Neural-network predictions for possibly hypothetical materials (not simulated directly).

ML-r²SCAN predicts that ordered ZnTe₀.₇₅Se₀.₂₅ in P3₂21, No. 154 has a hole mass of 0.54 m_e. ML-r²SCAN gives Be₁₅CrS₁₆ in R3m, No. 160 a hole mass of 3.01 m_e.